Estimates, from a fitted model

compound | ML-estimated electron work function [electron volts]
Hf₀.₉₅Si₀.₀₅TeSe: 5.00
TlBi₀.₅₂Sb₀.₄₈Te₂: 4.75
orthorhombic TiGe₁.₆₈Ga₀.₃₂ (Fddd): 4.52
TlBi₀.₀₉Sb₀.₉₁Te₂: 4.75
CoGa₆: 4.40
LaYSn₆: 3.92
La0.15Ca0.85B6: 2.75
cubic La₀.₁₇Ca₀.₈₃B₆ (Pm-3m): 2.72
MnFe₅: 4.49
Cs2.9K0.1Hf2P5S18: 4.83
GeP₂S₆: 5.30
K₂B₁₂Fe₂O₂₁: 3.84
SnZnO₂: 4.96
Co₀.₇Cu₀.₃: 4.66
RbLa₇S₁₁: 3.67
GaSnTe: 4.64
GdHoO₃: 3.90
MnP₀.₂Hf₀.₈S₃: 5.22
Rb2SrNa8Ni2C8: 2.42
hexagonal Cs₂Se₂ (P-62m): 3.22
CuAs(SnSe₃)₂: 5.38
NbSeI3: 4.93
CsCrS₂: 3.55
BaP₂S₆: 4.80